crystal, symmetry, case, functional, remark, result
AgMn2BiO4, Pmn21, -, ML-r2SCAN+U, -, modulus of rigidity (G) 13.9 GPa
Sr7ZrBi6O18, "R-3, rhombohedral", "vacancy on the Zr sublattice, defect formation energy minimized over growth conditions", ML-r2SCAN with HSE06 band edges, further charges may be stable, formation energy with the Fermi level at midgap 1.18 eV
Fr2K4SbAsS8, I-42m, -, ML-r2SCAN+rVV10, -, effective hole mass 4.0 m₀
Mo7Pd18Rh3W, C2, -, ML-r2SCAN, -, modulus of rigidity (G) 92 GPa
amorphous SiO2/HfO2 with an oxide layer of 75% Al and 25% Pb, -, -, ML-r2SCAN, a learned potential made the glass; this method failed a lab check; the HfO2 is largely crystalline, threshold-voltage change (ΔVTH) -0.209 V
Fm-3m Co(111) on P-43m Cu3VS4(110), -, -, ML-r2SCAN+rVV10, this method failed a lab check, interfacial work of separation 1.72 J/m^2
Tl2TiSb2Se6, C2/m, -, ML-r2SCAN+rVV10, -, effective hole mass 0.304 m₀
amorphous Ge38As14S36Se12, -, -, ML-r2SCAN+rVV10, a learned potential made the glass, mass density ρm 3.85 g cm⁻³
Co3Mg(AsO4)4, Pm, -, ML-HSE06, -, estimated bandgap 2.12 eV
Hg2CaSe2S, "Cmc2_1, orthorhombic", F substitutional on Se, ML-HSE06, further charges may be stable, transition level ε(+1/0) measured from the VBM 1.35 eV
ScPdB2, Pnma, (101) surface, ML-r2SCAN, -, workfunction 3.06 eV
junction between GaAsSb (Sb content 50%) and MgSeTe (Te content 56.25%) on GaSb(110), -, -, ML-HSE06 with spin–orbit coupling, this method failed a lab check, valence band discontinuity ΔEv (positive if higher in GaAs0.5Sb0.5) 1.49 eV